Surrogate-model predictions

At the estimated r2SCAN+rVV10 level, cubic CsAu(110) with a cubic Ir3Ge7(110) overlayer (remark: this method failed a lab check: work of separation) shows a W_sep of 1.19 J m⁻².
At the estimated r2SCAN+rVV10 level, rhombohedral ZnCO3(10-14) with a monoclinic TaSb2(10-1) overlayer (remark: this method failed a lab check: work of separation) shows a W_sep of 0.35 J m⁻².
At the estimated r2SCAN+rVV10 level, P42/mnm IrO2(100) on P4/mmm CuAu(110) shows a W_sep of 2.07 J m⁻².
According to estimated r2SCAN+rVV10, rock-salt MgO(100) with an orthorhombic Cu3Sn(001) overlayer (remark: this method failed a lab check: work of separation) has a W_sep of 0.51 J m⁻².